# Learned estimates of DFT results for possibly hypothetical materials (not simulated directly)

With ML-r2SCAN, we obtain for Sc5P3 in P63/mcm an intraband plasma frequency of 2.39 eV.
With ML-HSE06, we obtain for a nitrogen-on-sulfur substitution (NS) in WS2 (tungsten disulphide) in P63/mmc (remark: further charges may be stable) an ε(+1/0) − Ev of 0.01 eV.
Calculations on the (010) surface of VON in P21/c with ML-r2SCAN+rVV10 yield a surface energy γ of 1.22 J m-2.
Calculations on Sc on N's site in Sc3HfSi4O13N in P2/m with ML-r2SCAN with HSE06 band edges (remark: further charges may be stable) yield an ε(0/−1) − Ev of 4.53 eV.
With ML-r2SCAN+rVV10, we obtain for glassy SiN0.19 (mass density 2.633 g cm⁻³) (remark: a learned potential made the glass) an E of 142 GPa.
With ML-PBEsol, we obtain for Bi3TlK4SbF19 in P1 an estimated band-gap energy of 4.35 eV.
With ML-r2SCAN with HSE06 band edges, we obtain for interstitial O in Al4FeCoO9 in Cc (remark: further charges may be stable) an ε(+1/0) − Ev of 1.09 eV.
Calculations on a dilute Ge solute in Se in R-3m with ML-r2SCAN+rVV10 yield an E_sol relative to the pure solute element of -0.36 eV.